Surrogate-model predictions

monoclinic HfO2 [P21/c], 1NN complex of a single C atom replacing O with interstitial K
functional: surrogate HSE06
binding energy (positive if they attract) (C_O(-2) + K_i(+1) → C_O–K_i(-1)): 0.8 eV

baddeleyite (ZrO2), V_O-Ni_i pair
functional: ML-predicted HSE06
remark: shallow levels aren't counted
thermodynamic charge transition level (+1/0) from the valence band: 3.86 eV

InGaZnO4 [P2/m], nearest-neighbor pair of interstitial Fe and substitutional Be on the Ga sublattice, an ordered alloy
functional: estimated HSE06
binding energy of the neutral pair: 3.07 eV

hafnon, HfSiO4, nearest-neighbour pair of the La_Si substitutional defect and Cd occupying one Hf site
functional: ML-estimated HSE06
remark: shallow levels aren't counted
location of ε(-2/-3) above the valence band edge: 2.63 eV

c-Si, vacancy of Si next to interstitial Cu
functional: ML-HSE06
remark: shallow levels aren't counted
thermodynamic +1/0 level above the valence band: 0.23 eV

YF3 [Pnma], W_int with charge +1, orthorhombic
functional: estimated HSE06
rate-limiting migration barrier: 1.6 eV

fluorite CeO2, Si_O-Zr_Ce complex
functional: ML-predicted HSE06
remark: shallow levels aren't counted
(+4/+2) level measured from the valence band maximum: 2.11 eV

Hf0.5Zr0.5O2 in hafnia's polar orthorhombic form, with Hf and Zr in alternate (001) planes, 1NN complex of N at a site normally held by O with an interstitial K atom
functional: ML-HSE06
pair binding energy for a Fermi level at mid-gap: 0.31 eV

zinc-blende GaAs, Mg_Ga substitutional defect in the first coordination shell of the Cu_i defect
functional: surrogate HSE06
binding energy (positive if they attract) (Mg_Ga(-1) + Cu_i(+1) → Mg_Ga–Cu_i(0)): 0.5 eV

Sc2O3 [Ia-3], Sn_int, q = +2, bixbyite
functional: ML-predicted HSE06
energy barrier for diffusion (excluding formation): 1.64 eV

zinc-blende CdTe [F-43m], Se on Te's site next to a vacancy of Cd
functional: ML-predicted HSE06
remark: shallow levels aren't counted
transition level for 0/-2 relative to the VBM: 0.6 eV

B4 ZnO, 1NN complex of an empty Zn lattice site with the I_O substitutional defect
functional: surrogate HSE06
binding energy (positive if they attract) (I_O(+1) + v_Zn(+1) → I_O–v_Zn(+2)): 3.58 eV

wurtzite AlN, lithium atom at an interstitial site beside substitutional indium on the aluminum sublattice
functional: surrogate HSE06
remark: shallow levels aren't counted
thermodynamic +1/-1 level above the valence band: 5.16 eV

BN, mobile interstitial Cd with charge +2, hexagonal
functional: ML-predicted r2SCAN
migration energy: 0.3 eV

wurtzite GaN, nearest-neighbor pair of a Ti atom occupying a Ga site and Lu on the Ga site
functional: ML-estimated HSE06
energy gain upon Lu_Ga(0) + Ti_Ga(0) → Lu_Ga–Ti_Ga(0): 0.14 eV

rutile SnO2, first-neighbour pair formed by substitutional Cu on the Sn site and a single C atom replacing Sn
functional: ML-predicted HSE06
binding energy (attraction positive) for C_Sn(0) + Cu_Sn(-1) → C_Sn–Cu_Sn(-1): 1.1 eV